According to ML-r2SCAN+rVV10, the (001) surface of MgHg2Zn2S5 (I-4m2) (from the bulk band edges) has an electron affinity of 4.44 eV.